# Properties predicted by machine learning for possibly hypothetical materials

GaNi3Al9 [R32]
functional: ML-r²SCAN
rms Fermi velocity: 7.37 ×10⁵ m/s